Estimated by a model fitted to DFT

Calculations on PdHg(110)/RuO₂(100) with estimated r2SCAN+rVV10 yield an interface separation energy of 1.33 J/m2.

With estimated r2SCAN+rVV10, we obtain for Fm-3m Cu(111) on Fm-3m CeO2(110) (remark: this method failed a lab check: work of separation) an interface separation energy of 1.11 J/m2.

Calculations on BaPdS₂(110)/BaF₂(110) with estimated r2SCAN+rVV10 yield an interface separation energy of 0.6 J/m2.

With estimated r2SCAN+rVV10, we obtain for P63/mmc Mo2GaC(0001) on I4/mmm Sr2ZnN2(110) (remark: this method failed a lab check: work of separation) an interface separation energy of 2.98 J/m2.

Calculations on IrO₂(100)/MnIr(110) with estimated r2SCAN+rVV10 yield an interface separation energy of 3.86 J/m2.

With estimated r2SCAN+rVV10, we obtain for ScAl₃(110)/TlI(111) (remark: this method failed a lab check: work of separation) an interface separation energy of 0.95 J/m2.

Calculations on the interface between Al(001) and rhenium diboride-type ReB₂(112̄0) with estimated r2SCAN+rVV10 (remark: this method has passed no lab check, and failed one on pairs that react) yield a work of interfacial separation per unit area of 3.81 J/m2.

With estimated r2SCAN+rVV10, we obtain for YIr₂(110)/K₃OI(110) (remark: this method failed a lab check: work of separation) an interface separation energy of 1.4 J/m2.